Estimated by a model fitted to DFT

Compound  Symmetry  System  Theory  Result
4H-SiC  -  complex of interstitial F and one Se atom in place of a host Si atom at nearest-neighbour separation  ML-estimated HSE06  binding energy of the pair in charge state -1 0.55 eV
monoclinic HfO2  P21/c  complex of a single S atom replacing O and the Co interstitial at nearest-neighbour separation  surrogate HSE06  binding energy (positive if they attract) (Fermi level at mid-gap) 0.4 eV
diamond cubic silicon  Fd-3m  Fe at an interstitial site paired with substitutional vanadium  ML-predicted DFT-HSE06  E_bind for Fermi energy at the conduction band edge (positive means attraction) 0.67 eV
β-Ga2O3  -  V_Ga-Li_i complex  ML-estimated HSE06  pair binding energy (v_Ga(0) + Li_i(+1) → v_Ga–Li_i(+1)) 1.5 eV
Hf0.5Zr0.5O2 in hafnia's polar orthorhombic form, with Hf and Zr in alternate (001) planes  -  Ti replacing a Hf atom next to Zn substituting for Zr  ML-predicted HSE06  pair binding energy (Ti_Hf(0) + Zn_Zr(+1) → Ti_Hf–Zn_Zr(+1)) 0.43 eV
α-Al2O3  -  F_i defect next to the As_Al substitutional defect  estimated HSE06  binding energy (positive if they attract) (Fermi level at the conduction band's bottom) -0.27 eV
alpha-quartz SiO2  -  nearest-neighbour configuration of interstitial O and P substituting for O  surrogate HSE06  binding energy with the Fermi level at the valence band's top 4.61 eV